{"formula": "Mn₄YCa₃B₁₆", "sg": "Pm, #6", "xc": "ML-r2SCAN meta-GGA", "estimated band gap [eV]": 0.0}
{"formula": "CaSnC", "sg": "P42/nnm", "xc": "ML-r2SCAN meta-GGA", "estimated band gap [eV]": 0.0}
{"formula": "ThClF₃", "sg": "Pnma, #62", "xc": "ML-r2SCAN meta-GGA", "estimated band gap [eV]": 5.0}
{"formula": "AgPd₈V₂", "sg": "Pmn2₁, #31", "xc": "ML-r2SCAN meta-GGA", "estimated band gap [eV]": 0.0}
{"formula": "Zn₄BiS₅", "sg": "I4, #79", "xc": "ML-r²SCAN+rVV10", "estimated band gap [eV]": 0.0}
{"formula": "Ga₅ZnPd₈Ge", "sg": "P4mm, #99", "xc": "ML-r2SCAN meta-GGA", "estimated band gap [eV]": 0.0}
{"formula": "YBiTe₃", "sg": "Pnma, #62", "xc": "ML-r²SCAN+rVV10", "estimated band gap [eV]": 1.2}
{"formula": "Pd₄TiSc₂SbTe₃", "sg": "P4̄2m, #111", "xc": "ML-r2SCAN meta-GGA", "estimated band gap [eV]": 0.0}
{"formula": "Sc₂InO₄I", "sg": "P4/mmm, #123", "xc": "ML-r2SCAN meta-GGA", "estimated band gap [eV]": 2.2}
{"formula": "MnCs₃F₇", "sg": "P4/mbm, #127", "xc": "ML-r²SCAN+U+rVV10", "estimated band gap [eV]": 2.7}
{"formula": "ZnMoO4", "sg": "I41/a", "xc": "ML-r²SCAN+rVV10", "estimated band gap [eV]": 3.0}
{"formula": "Ag₆CoY₂", "sg": "P3̄m1, #164", "xc": "ML-r2SCAN meta-GGA", "estimated band gap [eV]": 0.0}
{"formula": "Ca3HfRh4", "sg": "P4/mmm", "xc": "ML-r2SCAN meta-GGA", "estimated band gap [eV]": 0.0}
{"formula": "VGeBi₂BO₈", "sg": "P3m1, #156", "xc": "ML-r²SCAN+rVV10", "estimated band gap [eV]": 0.9}
{"formula": "Ta₉Ag₂GeRh₆", "sg": "P1̄, #2", "xc": "ML-r2SCAN meta-GGA", "estimated band gap [eV]": 0.0}
{"formula": "YCsGe₂Br₈", "sg": "P1̄, #2", "xc": "ML-r²SCAN+rVV10", "estimated band gap [eV]": 3.1}
{"formula": "Mg₃Ge₂MoPb₃Se₁₃", "sg": "C2/c, #15", "xc": "ML-r²SCAN+rVV10", "estimated band gap [eV]": 0.4}
{"formula": "InSc₄S₂", "sg": "Cmcm, #63", "xc": "ML-r2SCAN meta-GGA", "estimated band gap [eV]": 0.0}
{"formula": "CoPd2InGa2", "sg": "P-3m1", "xc": "ML-r2SCAN meta-GGA", "estimated band gap [eV]": 0.0}
{"formula": "Ag₂In₂TiCaS₇", "sg": "P1̄, #2", "xc": "ML-r2SCAN meta-GGA", "estimated band gap [eV]": 0.8}
{"formula": "In₃Ga₃Ba", "sg": "Pmmn, #59", "xc": "ML-r2SCAN meta-GGA", "estimated band gap [eV]": 0.0}
{"formula": "Sc2ZrZn", "sg": "I4/mmm", "xc": "ML-r2SCAN meta-GGA", "estimated band gap [eV]": 0.0}
{"formula": "Au₂Rh₂NiSc₄Mg", "sg": "R3̄m, #166", "xc": "ML-r2SCAN meta-GGA", "estimated band gap [eV]": 0.0}
{"formula": "CoFeTe₂Se₈", "sg": "C2/m, #12", "xc": "ML-r²SCAN+rVV10", "estimated band gap [eV]": 0.0}
{"formula": "Au₆Bi₄Al₃Ca₂", "sg": "C2/m, #12", "xc": "ML-r2SCAN meta-GGA", "estimated band gap [eV]": 0.0}
{"formula": "SmIr3B2", "sg": "P6/mmm", "xc": "ML-r2SCAN meta-GGA", "remark": "4f levels left out", "estimated band gap [eV]": 0.0}
{"formula": "LaSbTe₃", "sg": "Pnma, #62", "xc": "ML-r²SCAN+rVV10", "estimated band gap [eV]": 0.7}
{"formula": "Zn₂Au₂Sb", "sg": "I4/mmm, #139", "xc": "ML-r2SCAN meta-GGA", "estimated band gap [eV]": 0.0}
{"formula": "Ni₆As₂Te", "sg": "C2/m, #12", "xc": "ML-r2SCAN meta-GGA", "estimated band gap [eV]": 0.0}
{"formula": "Ni4Sn2Sb3Ir2Pb", "sg": "P4/mmm", "xc": "ML-r²SCAN+rVV10", "estimated band gap [eV]": 0.0}
{"formula": "SnZn₂Mo₂", "sg": "Cmmm, #65", "xc": "ML-r2SCAN meta-GGA", "estimated band gap [eV]": 0.0}
{"formula": "Li₃SrCs₃Si₄As₈", "sg": "P2/c, #13", "xc": "ML-r2SCAN meta-GGA", "estimated band gap [eV]": 1.3}